Estimated by a model fitted to DFT

Task: estimate the surrogate r2SCAN+rVV10 result for PtCoO₂(0001) deposited on SrTe(100) (remark: this method failed a lab check: work of separation).
Answer: work of separation 2.32 J/m²

Q: What does surrogate r2SCAN+rVV10 give for Pm-3m TiRu(111) on R-3 MgTiO3(0001) (remark: this method failed a lab check: work of separation)?
A: The work of separation is 1.79 J/m².

Task: estimate the surrogate r2SCAN+rVV10 result for Tl(0001) on TeO2(101) (paratellurite structure) (remark: this method failed a lab check: a work of adhesion's change between two substrates).
Answer: work of separation 0.43 J/m²

Q: What does surrogate r2SCAN+rVV10 give for Ca(001) on MoC(101̄1) (remark: this method has passed no lab check, and failed one on pairs that react)?
A: The work of separation is 2.4 J/m².

Task: estimate the surrogate r2SCAN+rVV10 result for HfMo₂(110) deposited on V₃Ge(110).
Answer: work of separation 5.44 J/m²

Q: What does surrogate r2SCAN+rVV10 give for LuS(100) deposited on AlGa₃N₄(010) [wurtzite (11-20)] (remark: this method failed a lab check: work of separation)?
A: The work of separation is 2.25 J/m².

Q: What does surrogate r2SCAN+rVV10 give for Hf₅Ge₃(101̄0) deposited on α-W(100)?
A: The work of separation is 5.31 J/m².

Q: What does surrogate r2SCAN+rVV10 give for Fdd2 PtF4(010) on Cmc21 Mg2PN3(100)?
A: The work of separation is 2.04 J/m².

Task: estimate the surrogate r2SCAN+rVV10 result for TiW(110) [bcc (110)] deposited on Er(101̄1).
Answer: work of separation 3.21 J/m²

Task: estimate the surrogate r2SCAN+rVV10 result for Ti₈Se₃(001) deposited on HfRu(110).
Answer: work of separation 3.28 J/m²

Task: estimate the surrogate r2SCAN+rVV10 result for Fd-3m LaPt2(111) on Pm-3m YMg(111).
Answer: work of separation 3.14 J/m²

Q: What does surrogate r2SCAN+rVV10 give for WN(101̄0) deposited on BaHCl(101) (remark: this method failed a lab check: work of separation)?
A: The work of separation is 0.62 J/m².

Task: estimate the surrogate r2SCAN+rVV10 result for Al(100) deposited on Pb₂ZrTiO₆(100) [perovskite (110)] (remark: this method failed a lab check: work of separation).
Answer: work of separation 1.82 J/m²

Q: What does surrogate r2SCAN+rVV10 give for Ga(111) deposited on TaP(103)?
A: The work of separation is 1.69 J/m².

Q: What does surrogate r2SCAN+rVV10 give for Ta₂C(0001) deposited on NaBiO₃(0001) (remark: this method failed a lab check: work of separation)?
A: The work of separation is 6.01 J/m².

Task: estimate the surrogate r2SCAN+rVV10 result for Cr₂AlC(101̄0) deposited on Na(100).
Answer: work of separation 1.04 J/m²

Task: estimate the surrogate r2SCAN+rVV10 result for Pd₅B₂(100) deposited on CoGe(100).
Answer: work of separation 3.05 J/m²

Q: What does surrogate r2SCAN+rVV10 give for NiMnSb(111) deposited on PdAs₂(111)?
A: The work of separation is 2.92 J/m².

Q: What does surrogate r2SCAN+rVV10 give for Al(111) deposited on Hf₃Ge₂(110)?
A: The work of separation is 2.95 J/m².

Q: What does surrogate r2SCAN+rVV10 give for ScB₂(101̄1) deposited on BaCeO₃(001) (remark: this method failed a lab check: work of separation)?
A: The work of separation is 1.78 J/m².

Q: What does surrogate r2SCAN+rVV10 give for P6/mmm AlB2(10-11) on P63/mmc NbSe2(0001)?
A: The work of separation is 0.63 J/m².

Task: estimate the surrogate r2SCAN+rVV10 result for CuGaSe₂(101) deposited on MnO₂(110).
Answer: work of separation 1.17 J/m²

Task: estimate the surrogate r2SCAN+rVV10 result for Ca₃PN(100) deposited on K₂PtCl₆(110).
Answer: work of separation 1.4 J/m²

Task: estimate the surrogate r2SCAN+rVV10 result for Pb(001) on LaInO₃(100) (remark: this method failed a lab check: a work of adhesion's change between two substrates).
Answer: work of separation 0.64 J/m²

Q: What does surrogate r2SCAN+rVV10 give for Pm-3n Mo3Si(100) on Cmcm CaAg(010)?
A: The work of separation is 2.34 J/m².

Task: estimate the surrogate r2SCAN+rVV10 result for Fm-3m LaS(100) on Fd-3m Ge(110) (remark: this method failed a lab check: work of separation).
Answer: work of separation 1.76 J/m²

Task: estimate the surrogate r2SCAN+rVV10 result for Te₂SO₇(010) deposited on SiC(110) [F4̄3m].
Answer: work of separation 1.11 J/m²

Task: estimate the surrogate r2SCAN+rVV10 result for ScPtSb(100) deposited on YNiSb(100).
Answer: work of separation 2.25 J/m²

Task: estimate the surrogate r2SCAN+rVV10 result for Pt(111) on rutile-type TiO₂(101) (remark: this method failed a lab check: a work of adhesion's change between two substrates).
Answer: work of separation 1.09 J/m²

Task: estimate the surrogate r2SCAN+rVV10 result for NiSi(011) deposited on V₂AlC(0001).
Answer: work of separation 4.27 J/m²

Q: What does surrogate r2SCAN+rVV10 give for Fm-3m LaMg3(110) on Fd-3m LuRh2(110)?
A: The work of separation is 3.35 J/m².

Q: What does surrogate r2SCAN+rVV10 give for YH₂(111) deposited on PbSe(100) (remark: this method failed a lab check: work of separation)?
A: The work of separation is 1.14 J/m².